Q: What does ML-r²SCAN+U give for orthorhombic KCuAlO3 (space group Pmma, #51)?
A: The energy advantage of parallel spin alignment over the best alternative arrangement is -24 meV per magnetic atom.

Q: What does ML-DFT (r2SCAN) give for Gd2ThN3 (space group C2/m)?
A: The energy advantage of parallel spin alignment over the best alternative arrangement is -3 meV per magnetic atom.